Q: What does ML-r2SCAN+U give for Mg2MnBiO6 (No. 1) (for T = 300 K)?
A: The thermal diffusivity due to phonons is 2.62 mm²/s.

Task: estimate the ML-r2SCAN+U result for CaNi2O4 (P2/c) (at 300 K).
Answer: thermal diffusivity due to phonons 2.74 mm²/s

Task: estimate the ML-r2SCAN+rVV10 result for K2YbBaBi2 (No. 2) (for T = 300 K).
Answer: thermal diffusivity due to phonons 0.76 mm²/s

Task: estimate the ML-r2SCAN+U result for MgZrV2O6 (No. 1) (for T = 300 K).
Answer: thermal diffusivity due to phonons 3.34 mm²/s

Task: estimate the ML-r2SCAN+U result for Sn2CrSbO8 (No. 3) (for T = 300 K).
Answer: thermal diffusivity due to phonons 8.9 mm²/s

Task: estimate the ML-r2SCAN+U result for Ti4SeN6O26 (No. 1) (for T = 300 K).
Answer: thermal diffusivity due to phonons 0.49 mm²/s

Q: What does ML-DFT (r2SCAN) give for ZrMn2Ge4O12 (No. 7) (for T = 300 K)?
A: The thermal diffusivity due to phonons is 1.63 mm²/s.

Task: estimate the ML-DFT (r2SCAN) result for KCaSiO3(OH) (No. 4) (for T = 300 K).
Answer: thermal diffusivity due to phonons 1.00 mm²/s

Q: What does ML-DFT (r2SCAN) give for Co2Hf3O8 (No. 12) (for T = 300 K)?
A: The thermal diffusivity due to phonons is 2.57 mm²/s.

Q: What does ML-r2SCAN+U give for MgMnV(PO4)2F2 (No. 2) (for T = 300 K)?
A: The thermal diffusivity due to phonons is 2.28 mm²/s.

Task: estimate the ML-r2SCAN+rVV10 result for Sb2SO2F10 (No. 147) (for T = 300 K).
Answer: thermal diffusivity due to phonons 0.349 mm²/s

Task: estimate the ML-DFT (r2SCAN) result for BiInO3 (No. 185) (for T = 300 K).
Answer: thermal diffusivity due to phonons 1.77 mm²/s

Q: What does ML-DFT (r2SCAN) give for PbAuTeO6 (No. 15) (for T = 300 K)?
A: The thermal diffusivity due to phonons is 1.81 mm²/s.

Task: estimate the ML-DFT (r2SCAN) result for Sr2Li7Br2O4F3 (No. 12) (for T = 300 K).
Answer: thermal diffusivity due to phonons 0.77 mm²/s

Task: estimate the ML-DFT (r2SCAN) result for ordered YAgMo1.5W0.5O8 (No. 12) (for T = 300 K).
Answer: thermal diffusivity due to phonons 0.50 mm²/s

Q: What does ML-DFT (r2SCAN) give for ordered RbLiPS3 (No. 12) (for T = 300 K)?
A: The thermal diffusivity due to phonons is 0.60 mm²/s.

Q: What does ML-DFT (r2SCAN) give for CaPtCl6 (R-3) (at 300 K)?
A: The thermal diffusivity due to phonons is 0.83 mm²/s.

Task: estimate the ML-r2SCAN+U result for Rb6Mo2O9 (No. 225) (for T = 300 K).
Answer: thermal diffusivity due to phonons 0.383 mm²/s

Task: estimate the ML-r2SCAN+U result for NaV(SO4)2 (No. 148) (for T = 300 K).
Answer: thermal diffusivity due to phonons 0.81 mm²/s

Task: estimate the ML-DFT (r2SCAN) result for SrNiRuO6 (No. 149) (for T = 300 K).
Answer: thermal diffusivity due to phonons 2.13 mm²/s

Task: estimate the ML-r2SCAN+rVV10 result for BaAgS3 (No. 4) (for T = 300 K).
Answer: thermal diffusivity due to phonons 0.71 mm²/s

Task: estimate the ML-DFT (r2SCAN) result for RaSrZn2F8 (No. 82) (for T = 300 K).
Answer: thermal diffusivity due to phonons 0.48 mm²/s

Task: estimate the ML-r2SCAN+rVV10 result for Cs2MnCl4 (No. 123) (for T = 300 K).
Answer: thermal diffusivity due to phonons 0.49 mm²/s

Q: What does ML-r2SCAN+rVV10 give for Lu3Cu3Sb4 (I-43d) (at 300 K)?
A: The thermal diffusivity due to phonons is 0.93 mm²/s.